Machine-learning estimates, not calculations

ML-estimated r2SCAN+rVV10 run on Cu3Au(111) on SiO2(001) (α-cristobalite structure) (remark: this method failed a lab check: a work of adhesion's change between two substrates) finished: work of separation W_sep = 1.54 J/m2
ML-estimated r2SCAN+rVV10 run on film of Im-3m Fe (100) on Pnnm Bi₂O₂S (011) (remark: this method failed a lab check: work of separation) finished: work of separation W_sep = 1.83 J/m2
ML-estimated r2SCAN+rVV10 run on film of Fm-3m Pd (111) on R-3c Fe₂O₃ (01-12) (remark: this method failed a lab check: work of separation) finished: work of separation W_sep = 1.8 J/m2
ML-estimated r2SCAN+rVV10 run on film of Fm-3m Au (100) on Pm-3m ScAl₃ (100) finished: work of separation W_sep = 3.45 J/m2
ML-estimated r2SCAN+rVV10 run on Al-terminated Ta₂AlC (0001) (211 MAX type)/Pt (001) interface (remark: this method has passed no lab check, and failed one on pairs that react) finished: work of separation W_sep = 5.81 J/m2
ML-estimated r2SCAN+rVV10 run on film of Pnma PtGe (001) on C2/c Ba₂ZnO₃ (001) (remark: this method failed a lab check: work of separation) finished: work of separation W_sep = 1.26 J/m2
ML-estimated r2SCAN+rVV10 run on film of P6₃/mmc ZrNi₃ (10-10) on R-3c LaCuO₃ (01-12) finished: work of separation W_sep = 5.52 J/m2
ML-estimated r2SCAN+rVV10 run on film of Pm-3m ScRh₃ (100) on Fd-3m ZnGa₂O₄ (100) (remark: this method failed a lab check: work of separation) finished: work of separation W_sep = 2.93 J/m2
ML-estimated r2SCAN+rVV10 run on film of Pm-3n Nb₃Sn (100) on Fm-3m ZrB₁₂ (100) finished: work of separation W_sep = 5.14 J/m2
ML-estimated r2SCAN+rVV10 run on film of Fm-3m Cu (100) on I4/mmm SrO₂ (001) (remark: this method failed a lab check: work of separation) finished: work of separation W_sep = 2.78 J/m2
ML-estimated r2SCAN+rVV10 run on film of P6₃/mmc Ru (10-10) on Pm-3m ScRh₃ (100) finished: work of separation W_sep = 5.37 J/m2
ML-estimated r2SCAN+rVV10 run on film of P6/mmm YbSi₂ (10-11) on P6₃/mmc Ti₂InN (0001) finished: work of separation W_sep = 3.53 J/m2
ML-estimated r2SCAN+rVV10 run on film of Pnma LaYO₃ (110) on R-3c InF₃ (01-12) finished: work of separation W_sep = 1.81 J/m2
ML-estimated r2SCAN+rVV10 run on film of Fm-3m Ni (111) on I4/mcm Ta₂Ni (101) finished: work of separation W_sep = 4.81 J/m2
ML-estimated r2SCAN+rVV10 run on film of Cmcm YGe (010) on P2₁/c ZrO₂ (111) (remark: this method failed a lab check: work of separation) finished: work of separation W_sep = 1.33 J/m2
ML-estimated r2SCAN+rVV10 run on film of Pm-3m ZrRh₃ (100) on I4₁/amd YSi₂ (101) finished: work of separation W_sep = 4.99 J/m2